Surrogate-model predictions

| Formula | Theory | Remark | Result |
|---|---|---|---|
| Cr5B3(001) on a Co2MnAl(100) substrate | surrogate r2SCAN+rVV10 | - | work of separation (WoS) 6.25 J m⁻² |
| Ti2N(110) on a NbB(111) substrate | surrogate r2SCAN+rVV10 | - | work of separation (WoS) 4.09 J m⁻² |
| Ni2In3(10-10) on a TbMg(100) substrate | surrogate r2SCAN+rVV10 | - | work of separation (WoS) 2.87 J m⁻² |
| ZrB12(111) on a Ti2AlN(0001) substrate | surrogate r2SCAN+rVV10 | - | work of separation (WoS) 8.42 J m⁻² |
| Sr(10-10) on a RuAl(110) substrate | surrogate r2SCAN+rVV10 | - | work of separation (WoS) 2.2 J m⁻² |
| SrCl2(111) on a CaCO3(0001) substrate | surrogate r2SCAN+rVV10 | - | work of separation (WoS) 0.78 J m⁻² |
| BaAu2P4(001) on a KNdTe2(10-14) substrate | surrogate r2SCAN+rVV10 | - | work of separation (WoS) 0.62 J m⁻² |
| Ag(100) on a CoB(210) substrate | surrogate r2SCAN+rVV10 | - | work of separation (WoS) 2.59 J m⁻² |
| Ti2N(110) on a MgO(100) substrate | surrogate r2SCAN+rVV10 | this method failed a lab check: work of separation | work of separation (WoS) 1.7 J m⁻² |
| Pt3Sn(111) on NiSi2(110) (fluorite structure) | surrogate r2SCAN+rVV10 | this method has passed no lab check, and failed one on pairs that react | interfacial cleavage energy 2.9 J m⁻² |
| CoGa(110) on a Ti(10-11) substrate | surrogate r2SCAN+rVV10 | - | work of separation (WoS) 4.13 J m⁻² |
| Ti3Al(10-10) on a cubic C(111) substrate | surrogate r2SCAN+rVV10 | this method failed a lab check: work of separation | work of separation (WoS) 6.32 J m⁻² |
| PaAs(100) on a Sr2Ru3O10(10-1) substrate | surrogate r2SCAN+rVV10 | - | work of separation (WoS) 4.95 J m⁻² |
| ScPdSb(110) on an InGaSb2(100) [zincblende (110)] substrate | surrogate r2SCAN+rVV10 | - | work of separation (WoS) 1.87 J m⁻² |
| Zr3O(10-11) on a ZnAl2O4(100) substrate | surrogate r2SCAN+rVV10 | this method failed a lab check: work of separation | work of separation (WoS) 3.48 J m⁻² |
| MoC(11-20) on a Pt3Ge(101) substrate | surrogate r2SCAN+rVV10 | - | work of separation (WoS) 4.32 J m⁻² |